{"formula": "orthorhombic perovskite-structured LaScO3 (001)/In (101) interface", "xc": "ML-r2SCAN+rVV10", "remark": "this method failed a lab check", "adhesion energy W_ad (capped at twice the metal's surface energy) [J m-2]": 0.8}
{"formula": "cubic magnesium chromium fluoride Mg3Cr2F18", "sg": "Fd-3m", "case": "V_F^0, in the fluorine-rich limit", "xc": "ML-r2SCAN meta-GGA", "change in total magnetic moment [Bohr magnetons]": 1.3}
{"formula": "Sr14Ni4Sn21Ge7Pt31", "sg": "P-4m2", "xc": "ML-r2SCAN meta-GGA", "interband ε_2 at 1.25 eV": 25}
{"formula": "rhombohedral ordered Hf0.5Ti0.5Sc2", "sg": "R3m", "xc": "ML-r2SCAN meta-GGA", "estimated band gap with SOC [eV]": 0.0}
{"formula": "tetragonal Be6Ni3Ge5O15", "sg": "P-4m2", "xc": "ML-r2SCAN+U shifted to the HSE06 gap", "Abbe coefficient": 13}
{"formula": "Ta4HfC4", "sg": "I4/m", "case": "(001) surface", "xc": "ML-r2SCAN meta-GGA", "direction-averaged surface stress (tensile positive) [N/m]": 3.7}
{"formula": "cubic PtGeSn", "sg": "F-43m", "xc": "ML-r2SCAN meta-GGA", "longitudinal elastic wave velocity (v_l) [km s⁻¹]": 3.7}
{"formula": "orthorhombic Ni2ScO2(BO3)", "sg": "Pbam", "xc": "ML-r2SCAN+U and HSE06", "electronic polarizability [Å³ per formula unit]": 10}